Estimates, from a fitted model

# ML-estimated average volume per atom [Å^3]
Rb5Li3Zn4P6O23: 14.33
SrNdMnFeO6: 11.61
CuSe2PbS7: 23.9
GdHf (Pm-3m): 27.4
NaCdBO3 (P-6): 11.90
Tb6FeTe2: 26.6
Cs2CaV2Br2O6: 22.1
monoclinic VH4C6I (No. 12): 13.40